At the ML-r2SCAN+rVV10 level, LuVBi2 (space group I4/mmm) shows an Im ε_inter at ħω = 0.5 eV of 29. At the ML-DFT-r2SCAN level, W3Al2CuSi3 (space group C2) shows an Im ε_inter at ħω = 0.5 eV of 23. According to ML-DFT-r2SCAN, ScAu₆Zn₈ (space group R-3) has an Im ε_inter at ħω = 0.5 eV of 67. According to ML-DFT-r2SCAN, GdY₂CoAs₃Pd₄Au (space group Immm) has an Im ε_inter at ħω = 0.5 eV of 35. At the ML-DFT-r2SCAN level, MgSc₄CoNiRu (space group P4/mmm) shows an Im ε_inter at ħω = 0.5 eV of 60. At the ML-DFT-r2SCAN level, Cr₃Co₂Ga₂ (space group R3m) shows an Im ε_inter at ħω = 0.5 eV of 33. According to ML-r2SCAN+rVV10, Ba₁₃Sr₂CaGePt₂N₂ (space group P-1) has an Im ε_inter at ħω = 0.5 eV of 34. At the ML-DFT-r2SCAN level, LaTiIr2Li (space group I-4m2) shows an Im ε_inter at ħω = 0.5 eV of 53. According to ML-DFT-r2SCAN, TiAlIn6Cu3Ag5 (space group P21/m) has an Im ε_inter at ħω = 0.5 eV of 116. At the ML-DFT-r2SCAN level, La₄B₃Rh₄ (space group P2/m) shows an Im ε_inter at ħω = 0.5 eV of 54. At the ML-DFT-r2SCAN level, Ce₃Pd₄Al₂ (space group C2/m) shows an Im ε_inter at ħω = 0.5 eV of 84. At the ML-DFT-r2SCAN level, Ta₃Ni₄GeB₅ (space group P2₁/m) shows an Im ε_inter at ħω = 0.5 eV of 63. According to ML-DFT-r2SCAN, YAgZn₃ (space group Cmcm) has an Im ε_inter at ħω = 0.5 eV of 102. At the ML-DFT-r2SCAN level, Ta2Se2S (space group P21/m) shows an Im ε_inter at ħω = 0.5 eV of 28. At the ML-DFT-r2SCAN level, CaY₂Cu (space group P4/mmm) shows an Im ε_inter at ħω = 0.5 eV of 57. At the ML-DFT-r2SCAN level, CaBaZn₂ (space group P4/mmm) shows an Im ε_inter at ħω = 0.5 eV of 68. At the ML-DFT-r2SCAN level, Y₃N₇Al₂ (space group R-3m) shows an Im ε_inter at ħω = 0.5 eV of 18. According to ML-r2SCAN+rVV10, Ba₂InBi₄ (space group I4/mmm) has an Im ε_inter at ħω = 0.5 eV of 59. At the ML-DFT-r2SCAN level, Zr6Po4C2SeS3 (space group P4mm) shows an Im ε_inter at ħω = 0.5 eV of 15. According to ML-DFT-r2SCAN, Zn₅Ga₅Cu₆Ni₄ (space group R-3m) has an Im ε_inter at ħω = 0.5 eV of 68. At the ML-DFT-r2SCAN level, Sr₃Al₂InCu₃ (space group C2/m) shows an Im ε_inter at ħω = 0.5 eV of 65. At the ML-DFT-r2SCAN level, BaCa2ZnCu (space group P4/mmm) shows an Im ε_inter at ħω = 0.5 eV of 52. At the ML-DFT-r2SCAN level, Sr3Co2Sn7 (space group Cmmm) shows an Im ε_inter at ħω = 0.5 eV of 65. At the ML-r2SCAN+rVV10 level, Nb2NiS6 (space group C2/m) shows an Im ε_inter at ħω = 0.5 eV of 6.